A fitted model's guesses for real and hypothetical materials (not calculations)

compound, space group, system, functional, remark, result
amorphous Si59Ba41 oxynitride with 20% N, -, -, ML-r2SCAN with HSE06's shift, a learned potential made the glass; this method failed a lab check, estimated optical band gap (Tauc) 4.84 eV
AgGaGeS4, "I-4, no. 82", at 300 kelvin, ML-r2SCAN+rVV10, -, lattice thermal conductivity κ_pure of isotopically pure material 2.63 W/(m K)
TiAl (101)/tetragonal zirconia-type HfO2 (101) stack, -, -, ML-r2SCAN+rVV10 with HSE06 band edges, -, electron barrier height 1.84 eV
CuV2O6, "C2/m, no. 12", -, ML-r2SCAN+U, without LO-TO splitting, highest phonon wavenumber at q = 0 (without LO–TO splitting) 940 cm^-1
B, "Cmcm, no. 63", B_i, ML-r2SCAN with HSE06 band edges, further charges may be stable, acceptor ionization energy (0/−) 2.31 eV
AgAl2SbP4, "I-42m, no. 121", -, an ML model of an optimally tuned hybrid with spin-orbit coupling, -, estimated energy band gap 1.62 eV
amorphous Al0.51Zr0.35Hf0.1Ge0.04O0.766N0.653, -, -, ML-r²SCAN, a learned potential made the glass, static dielectric constant 17.7
ScZrIr, C2/m, -, ML-r²SCAN, -, heat of formation -0.77 eV atom⁻¹
SrCu4Si2, "Cmmm, no. 65", (101) slab, ML-r²SCAN, -, work function Φ 3.78 eV
GaPa3O9, "Pmma, no. 51", -, ML-HSE06, -, estimated energy band gap 4.15 eV
Ir (111)/Y2Si2O7 (110) stack, -, -, ML-r2SCAN+rVV10 with HSE06 band edges, -, electron barrier height 3.00 eV
ordered AgAl0.5Ga0.5TeSe, "C2, no. 5", -, ML-G0W0 with spin-orbit coupling, -, estimated energy band gap 1.71 eV
Ca3PtGa3In2, P-62m, -, ML-r²SCAN, -, shear modulus G 35.1 GPa
ordered CdSnSb0.5P1.5, "C2, no. 5", -, ML-r2SCAN+rVV10, without LO-TO splitting, highest phonon wavenumber at q = 0 (without LO–TO splitting) 336 cm^-1
a-Ge52Al24Te24, -, -, ML-r2SCAN+rVV10, a learned potential made the glass, mass per unit volume 4.90 g/cm3
Ga (010)/B-ended TiB2 (0001) stack, -, -, ML-r2SCAN+rVV10, this method failed a lab check, ideal work of separation 2.97 J/m^2
InP/CdS0.375Se0.375Te0.25 on ZnTe(001), -, -, ML-HSE06 + spin-orbit coupling, this method failed a lab check, valence band offset ΔEv (positive if lower in CdS0.375Se0.375Te0.25) 0.25 eV
HgCd2Se2S, "Cmcm, no. 63", -, ML-r2SCAN+rVV10, -, r2SCAN-BTE orientationally averaged lattice thermal conductivity at room temperature in the isotopically pure limit 0.84 W/(m K)
amorphous Si0.56Ta0.44O1.454N0.511, -, -, ML-r²SCAN, a learned potential made the glass, form. energy -2.34 eV atom⁻¹
face-centered cubic Ag, -, Zr at infinite dilution, ML-r²SCAN, -, ΔH_sol (elemental solute reference) 0.39 eV
Sc2Ti5B8C3, "P-3m1, no. 164", (11-20) slab, ML-r2SCAN+rVV10, -, surface energy 3.36 J/m^2
Cd2Si(P2O7)2, "C2/c, no. 15", "neutral V_O, in the oxygen-rich limit", ML-r²SCAN, -, formation energy E_f 4.13 eV
YAgMoSeO8, "R-3, no. 148", "Sr_Ag, defect formation energy minimized over growth conditions", ML-r2SCAN with HSE06 band edges, further charges may be stable, defect formation enthalpy with the Fermi energy at midgap 0.66 eV
Bi3Te, P2/m, -, ML-HSE06, -, estimated energy band gap 0.00 eV